ML estimates for known or invented materials (not calculations).

Calculations on Te on F's site in NaLiF2 (space group Pnma) with ML-r2SCAN with HSE06 band edges (remark: further charges may be stable) yield a donor level (+/0) above E_v of 3.8 eV.
With ML-r2SCAN with HSE06 band edges, we obtain for Si on P's site in IrPtP4 (space group Pbca) (remark: further charges may be stable) a donor level (+/0) above E_v of 0.0 eV.
Calculations on promethium replacing barium in Ba4O19Sb6 (space group #197) with ML-DFT-HSE06 (remark: further charges may be stable; 4f levels left out) yield a donor level (+/0) above E_v of 2.7 eV.
With ML-r2SCAN+rVV10 with HSE06 band edges, we obtain for fluorine replacing selenium in ordered ZrSe0.5S1.5 (space group #12) (remark: further charges may be stable) a donor level (+/0) above E_v of 1.3 eV.
Calculations on oxygen replacing bismuth in BiCo2GaNb2 (space group #122) with ML-DD-RSH-CAM (remark: further charges may be stable) yield a donor level (+/0) above E_v of 0.4 eV.
Calculations on interstitial O in SiCO4 (space group P2/c) with ML-DFT-HSE06 (remark: further charges may be stable) yield a donor level (+/0) above E_v of 1.1 eV.
With ML-DFT-HSE06, we obtain for a carbon vacancy in C12H12At2ZnN2O2 (space group #2) (remark: further charges may be stable) a donor level (+/0) above E_v of 0.0 eV.
With ML-r2SCAN with HSE06 band edges, we obtain for interstitial oxygen in garnet Li3O12Te2Y3 (remark: further charges may be stable) a donor level (+/0) above E_v of 1.3 eV.
Calculations on magnesium replacing bismuth in Bi3Li2S6Tl (space group #12) with ML-r2SCAN with HSE06 band edges (remark: further charges may be stable) yield a donor level (+/0) above E_v of 0.0 eV.
Calculations on promethium replacing gallium in Ca4Ga2O11Ti2 (space group #5) with ML-DFT-HSE06 (remark: further charges may be stable; 4f levels left out) yield a donor level (+/0) above E_v of 0.8 eV.
Calculations on chlorine replacing sulfur in S3Zr (space group #63) with ML-DFT-HSE06 (remark: further charges may be stable) yield a donor level (+/0) above E_v of 1.7 eV.
With ML-DFT-HSE06, we obtain for aluminum replacing beryllium in BeCd4S5 (space group #82) (remark: further charges may be stable) a donor level (+/0) above E_v of 2.6 eV.
With ML-DD-RSH-CAM, we obtain for interstitial aluminum in Al5BiP4 (space group #60) (remark: further charges may be stable) a donor level (+/0) above E_v of 1.2 eV.
With ML-r2SCAN+rVV10 with HSE06 band edges, we obtain for fluorine replacing sulfur in AsS2Sb2 (space group #12) (remark: further charges may be stable) a donor level (+/0) above E_v of 0.6 eV.
With ML-DD-RSH-CAM, we obtain for bismuth on the iridium site in BiIrSe (space group #61) (remark: further charges may be stable) a donor level (+/0) above E_v of 0.3 eV.
Calculations on indium on the strontium site in InSe6Sr3Y (space group #1) with ML-r2SCAN+rVV10 with HSE06 band edges (remark: further charges may be stable) yield a donor level (+/0) above E_v of 1.3 eV.
With ML-DFT-HSE06, we obtain for In on Cd's site in Cd4Te3Se (space group I-42m) (remark: further charges may be stable) a donor level (+/0) above E_v of 1.5 eV.
With ML-r2SCAN+rVV10 with HSE06 band edges, we obtain for interstitial sulfur in Pd3S8Ta2 (space group #164) (remark: further charges may be stable) a donor level (+/0) above E_v of 0.5 eV.
Calculations on scandium replacing gadolinium in GdO4Ta (space group #15) with ML-DFT-HSE06 (remark: further charges may be stable) yield a donor level (+/0) above E_v of 0.5 eV.
Calculations on barium replacing rubidium in InP3Rb6 (space group #1) with ML-r2SCAN with HSE06 band edges (remark: further charges may be stable) yield a donor level (+/0) above E_v of 1.2 eV.
Calculations on arsenic replacing germanium in Ag2GeO3 (space group #19) with ML-DFT-HSE06 (remark: further charges may be stable) yield a donor level (+/0) above E_v of 1.3 eV.
With ML-DFT-HSE06, we obtain for indium replacing cadmium in AsCd2P3Si2 (space group #5) (remark: further charges may be stable) a donor level (+/0) above E_v of 1.9 eV.
With ML-r2SCAN with HSE06 band edges, we obtain for platinum replacing sulfur in S3Sr (space group #113) (remark: further charges may be stable) a donor level (+/0) above E_v of 0.6 eV.
With ML-r2SCAN+rVV10 with HSE06 band edges, we obtain for arsenic replacing selenium in Cu2HgSeSiTe3 (space group #8) (remark: further charges may be stable) a donor level (+/0) above E_v of 0.0 eV.